Surrogate-model predictions for real and hypothetical materials (not calculations)

crystal  space group  functional  remark  result
AgCr2Se4  Fd-3m  ML-r2SCAN  without LO-TO splitting  maximum zone-center phonon frequency (no LO-TO splitting) 274 cm^-1
monolayer phosphorene on 1T-TaS2  -  ML-r²SCAN+rVV10  -  unrelaxed W_sep 0.3 J/m^2
Cu3Ag5  P4mm, No. 99  ML-r2SCAN  -  plasma frequency ωp 8.4 eV
CaNi4Mn  P-6m2, No. 187  ML-r2SCAN  -  formation enthalpy -0.1 eV atom⁻¹
C12H18CdN2O6  C2/c  ML-HSE06  -  predicted E_gap 5.4 eV
amorphous Ge24Ga18Te58  -  ML-r²SCAN+rVV10  a learned potential made the glass  mass per unit volume 5.4 g/cm³
HgCu3In6SnTe13(100)  P1, No. 1  ML-r²SCAN+rVV10  -  surface energy 0.4 J/m^2
amorphous Al53B37Si10 oxide  -  ML-r²SCAN+rVV10  a learned potential made the glass  E 92 GPa